Surrogate-model predictions

compound, functional, remark, W_sep [J m-2]
P-6m2 WC(10-10) on Pnma SrNbO3(010), ML-r²SCAN+rVV10, -, 3.43
cubic Ta(110)/orthorhombic NiB(111) interface, ML-r²SCAN+rVV10, -, 5.1
orthorhombic Pd2B(110)/cubic PbTe(100) interface, ML-r²SCAN+rVV10, this method failed a lab check: work of separation, 1.29
P63mc MgTe(10-10) on F-43m AlSb(111)A, ML-r²SCAN+rVV10, -, 0.74